Estimates, from a fitted model

For each compound: ML-estimated Young's modulus [GPa]; ML-estimated Debye temperature Θ_D [kelvins]; ML-estimated energy of formation [eV/atom]
LuMoC2 330 500 -0.48
Si0.06Ge0.94 120 371 -0.03
IrZn2Sn 130 248 -0.30
R-3m CO4 16 242 -0.28
Ti4InN3 290 611 -1.5
Ta0.94V0.06C 513 597 -0.72
Mn3C2 (Pnma, no. 62) 320 610 -0.11
Nb3V8Co6C19 360 681 -0.28
LaN12 27 256 0.26
Cu2Ga0.02Ge0.98Se3 58 245 -0.30
Nb3V2In4 170 308 -0.10
Be13Zr 300 993 -0.20
Zn7.4Au0.6Pd5 140 306 -0.50
Mg3C4NF2 110 546 -1.2
Fm-3m Ti0.54Ta0.22V0.096Mn0.144Ge 220 393 -0.51
Co13S126 24 216 -0.15
Ba0.92Ni4Sb8.1Sn3.9 110 263 -0.32
Ga0.95In0.05N0.98 270 608 -0.68
ZrTa4Si5 300 442 -0.65
Nd3Co3Sb7 120 273 -0.72
Ta4.03Ti3.97O0.02 90 194 -0.03
Yb2Zr2O7 240 506 -3.8
SnTi8Si7 240 595 -0.74
MgCuGeO4 (Imma, no. 74) 200 583 -2.0